{"formula": "Sc4PdPt2Ru", "sg": "R-3m, rhombohedral", "xc": "ML-r²SCAN", "Drude plasma frequency [eV]": 5.1}
{"formula": "Na2AgScCl6", "sg": "R3, rhombohedral", "xc": "ML-r2SCAN+rVV10", "estimated band-gap energy [eV]": 3.3}
{"formula": "KTlTeF6(11-24) surface", "sg": "P-31c, trigonal", "case": "from the bulk band edges", "xc": "ML-r²SCAN", "ionization energy [eV]": 6.4}
{"formula": "P3121 BiPO4(0001) on R-3m KNdS2(10-14)", "xc": "ML-r2SCAN+rVV10", "remark": "this method failed a lab check", "work of separation (WoS) [J/m²]": 0.9}